Learned estimates of DFT results for possibly hypothetical materials (not simulated directly).

- LaBSe3 [Pnma], (210) surface: ML-DFT (r2SCAN) ionization potential (IP) 5.5 eV
- B₄CdNa [P6/mmm, hexagonal]: ML-DFT (r2SCAN) incompressibility 111 GPa
- amorphous Co–Fe–Ta–B (33 at.% Co, 30 at.% Fe, 15 at.% Ta and 22 at.% B): ML-DFT (r2SCAN) (remark: a learned potential made the glass; the modulus is about 15% above a fully relaxed glass's) modulus of elasticity in tension 189 GPa
- graphite/1L BiOBr: ML-r²SCAN+rVV10 with HSE06 band edges (remark: this method failed a lab check) barrier height Φ_Bn -0.2 eV
- amorphous YHfSiOx (Y:Hf:Si = 46:39:15): ML-r²SCAN with HSE06's shift (remark: a learned potential made the glass; this method failed a lab check) estimated Tauc gap 5.7 eV
- Ga₃N₄Sc [Cm, monoclinic], (010)-oriented surface: ML-DFT (r2SCAN) γ_surf 1.7 J m-2
- Fm-3m Ag(100) on P63/mmc BaAgP(0001): ML-r²SCAN+rVV10 with HSE06 band edges (remark: this method failed a lab check) barrier height Φ_Bn 1.0 eV
- amorphous Si-Al-O-N (cation ratio Si:Al = 88:12, N/(N+O) = 0.38): ML-DFT (r2SCAN) (remark: a learned potential made the glass) energy of formation -2.1 eV atom⁻¹
- K₂PoPtSe₄ [P2/m, monoclinic]: ML-r²SCAN+rVV10 formation energy -0.8 eV atom⁻¹
- amorphous Hf–Sb (38 at.% Hf and 62 at.% Sb): ML-r²SCAN with HSE06's shift (remark: a learned potential made the glass; this method failed a lab check) estimated Tauc gap 1.8 eV
- H-terminated diamond(111) contacted by InBi: ML-r²SCAN with HSE06 band edges (remark: this method failed a lab check) barrier height Φ_Bn 4.8 eV
- amorphous Ga–Ta (85 at.% Ga and 15 at.% Ta): ML-DFT (r2SCAN) (remark: a learned potential made the glass) material density 8.0 g cm⁻³